A fitted model's guesses for possibly hypothetical materials (not simulated directly).

crystal	symmetry	theory	D(EF) [per eV per atom]
Ti4NSnP2	P-6m2	ML-DFT (r2SCAN)	0.541
Sc3CNS	P-3m1, #164	ML-DFT (r2SCAN)	0.085